formula & symmetry & case & method & remark & result \\
\hline
cubic Sn(TaO₃)₂ & Pa3̄ & V_O[0] center, O-rich growth conditions & ML-r2SCAN & - & formation energy 5.6 eV \\
monoclinic NaZnPO₄ & P2₁/c & - & ML-HSE06 & - & estimated bandgap energy 5.9 eV \\
(113)-oriented orthorhombic U₃Al₆PtAu₁₅ surface & Fmmm & - & ML-r2SCAN & - & E_surf 1.2 J m⁻² \\
monoclinic LiBS₄O₁₄ & Cc & - & ML-r2SCAN & - & effective mass of electrons 0.7 m₀ \\
amorphous C₇₈B₂₂ & - & - & ML-r2SCAN & a learned potential made the glass & volumetric mass density 4.4 g/cm3 \\
monoclinic Zr₄GaC₂In & C2 & - & ML-r2SCAN & - & bulk elastic modulus 130 GPa \\
tetragonal KSmW₂O₈ & I4̄ & temperature: 300 & ML-r2SCAN & - & κ_L (avg., isotopically pure, 300 K, r2SCAN-BTE) 2.7 W m-1 K-1 \\
(011̄5)-oriented rhombohedral NaMnAlO₃ surface & R3m & - & ML-r²SCAN+U & - & ionization potential (IP) 3.5 eV \\
amorphous MgO–SiO₂–P₂O₅ (66.7 mol% MgO, 24 mol% SiO₂, 9.3 mol% P₂O₅) & - & - & ML-r²SCAN+rVV10 & a learned potential made the glass & Young's modulus E 98 GPa \\
monoclinic GeZnTe₂ & Cm & V_Ge center & ML-r²SCAN+rVV10 with HSE06 band edges & further charges may be stable & trap level E_t − E_v (0/-) 0.0 eV \\
amorphous SiO₂-TeO₂ (molar ratio 95:5) & - & - & ML-r2SCAN & a learned potential made the glass & static relative permittivity ε_r 4.0 \\
(110)-oriented monoclinic Mn₃Rh₇ surface & C2/m & - & ML-r2SCAN & - & E_surf 2.4 J m⁻² \\
tetragonal Sc₃Ru₂NiGa₃ & I4̄m2 & - & ML-r2SCAN & - & G-modulus 48 GPa \\
hexagonal Mn₂CuNi₂Pt₄ & P6₃/mmc & - & ML-r2SCAN & - & bulk elastic modulus 200 GPa \\
ZrNi₂Ga/zinc sulfide (110) & - & - & ML-r2SCAN & - & energy per unit interface area 0.0 J m⁻² \\
orthorhombic HfIr₄Zn₂ & Pnma & - & ML-r2SCAN & - & plasma frequency 2.8 eV \\
tetragonal K₃LaV₂O₈ & I4̄ & - & ML-r2SCAN & - & G-modulus 26 GPa \\
(110)-oriented monoclinic CoSbF₅ surface & C2/c & - & ML-r²SCAN+U & - & E_surf 0.3 J m⁻² \\
Cs2CaMgCl6 & Fm-3m & (110) surface, from the bulk band edges & ML-HSE06 & - & ionization potential (IP) 8.4 eV \\
amorphous Si54B34P12 oxide & - & - & ML-r²SCAN+rVV10 & a learned potential made the glass & volumetric mass density 2.1 g/cm3 \\
amorphous Pt54Al39Ta7 oxide & - & - & ML-r²SCAN with HSE06's shift & a learned potential made the glass; this method failed a lab check & estimated Tauc-plot optical bandgap 3.9 eV \\
palladium hydride/aluminum phosphide (110) & - & - & ML-r2SCAN & - & energy per unit interface area -0.2 J m⁻² \\
film of R3̄m RbNdS₂ (0001) on Fm3̄m titanium carbide (100) & - & - & ML-r²SCAN+rVV10 & this method failed a lab check & work of interfacial separation 0.3 J m⁻² \\
Zn on O-terminated diamond(001) & - & - & ML-r2SCAN & - & energy per unit interface area -2.2 J m⁻² \\